A fitted model's guesses for real and hypothetical materials (not simulated directly).

Calculations on Ca₂Y₄HfTiO₁₂ (space group P222₁) with ML-r2SCAN meta-GGA yield a v_m of 4.17 km/s. With ML-r2SCAN meta-GGA, we obtain for Ca₄AlGa₁₂ (space group Im-3m) a v_m of 2.72 km/s.